ML estimates for possibly hypothetical materials (not simulated directly).

When ReTa (space group No. 221) is calculated with ML-r²SCAN, the intraband plasma frequency is 5.2 eV.